Machine-learning estimates, not calculations

According to estimated HSE06, Re on Zr's site next to Ti on Zr's site in monoclinic ZrO2 [P21/c] (remark: shallow levels aren't counted) has a transition level below conduction band (-1/-2) of 0.32 eV. At the ML-estimated HSE06 level, Hf on O's site next to a vacancy of Hf in monoclinic HfO2 (remark: shallow levels aren't counted) shows an energy of the -2/-3 transition below the conduction band bottom of 0.76 eV. At the surrogate HSE06 level, the Ga_Ge-Se_O complex in quartz-type GeO2 (remark: shallow levels aren't counted) shows a 0/-1 thermodynamic level below the CBM of 2.65 eV. At the ML-estimated HSE06 level, Re on Ga's site next to interstitial F in wurtzite GaN [P63mc] (remark: shallow levels aren't counted) shows a transition level below conduction band (+2/+1) of 2.12 eV. According to ML-predicted HSE06, a complex of Li replacing a Si atom and an extra, interstitial Co atom in 3C-SiC (remark: shallow levels aren't counted) has a depth of the 0/-1 level below the CBM of 0.63 eV.